CoBa3O4 in C2/c, temperature: 300 K; ML-r²SCAN+U; isotopically pure lattice thermal conductivity: 1.52 W/(m K)
InP5O14 in C2/c, at 300 K; ML-r2SCAN; isotopically pure lattice thermal conductivity: 1.41 W/(m K)